Estimates, from a fitted model

# ML-estimated polycrystalline shear modulus [GPa]; ML-estimated Debye θ [K]; ML-estimated thermal conductivity [W/(m K)]
Sr0.04Ca0.96H2O2, 21 400 12
SrLi2Eu2O5, 58 400 3.7
Ga4C3, 90 520 10
Sr0.9La0.1Fe0.75Ni0.25O3 (R-3c), 68 470 2.9
Mg0.9Cu0.1O, 110 820 10
Cs9Ba6Y3SiO24, 18 220 0.65
Fe2Nb4Pb3O16, 50 360 1.5
LiBe2I5, 7.9 140 1.2